formula	space group	case	theory	E$_{surf}$ [J m-2]
Y4Se3Po2	C2/m	(101) surface	ML-DFT-r2SCAN	0.39
Cs$_{2}$VSbSeS$_{4}$ (015)	Pnma, no. 62	-	ML-r²SCAN+rVV10	0.23
AlO(BrO$_{3}$)	I$\bar{4}$, no. 82	(110)-oriented surface	ML-r²SCAN+rVV10	0.37
Sc$_{2}$NiBi (10$\bar{1}$0)	P6$_{3}$/mmc, no. 194	-	ML-DFT-r2SCAN	0.83
SrZn2Sb2	I4/mmm	(001) surface	ML-r²SCAN+rVV10	0.50
YAgTe2	P2/m	(111) surface	ML-r²SCAN+rVV10	0.45
LaRh$_{6}$Pb$_{4}$ (20$\bar{2}$1)	P$\bar{6}$m2, no. 187	-	ML-DFT-r2SCAN	1.11
MnCoPdSe$_{4}$ (011)	Pmmn, no. 59	-	ML-DFT-r2SCAN	0.43
Cu$_{6}$ZnGe (0001)	P$\bar{6}$m2, no. 187	-	ML-DFT-r2SCAN	1.22
iridium triarsenide (100)	Im$\bar{3}$, no. 204	-	ML-DFT-r2SCAN	1.33
Ba$_{5}$Au$_{2}$ (312)	C2/c, no. 15	-	ML-DFT-r2SCAN	0.38
BaSr$_{2}$Zn$_{2}$ (110)	P4/mbm, no. 127	-	ML-DFT-r2SCAN	0.50
KNaO2	R-3m	(0001) surface	ML-DFT-r2SCAN	0.54
Ce3YN4	Cmmm	(010) surface	ML-DFT-r2SCAN	0.93
indium(II) selenide (021)	P6$_{3}$/mmc, no. 194	-	ML-DFT-r2SCAN	0.43
MgHgSi (110)	F$\bar{4}$3m, no. 216	-	ML-DFT-r2SCAN	0.57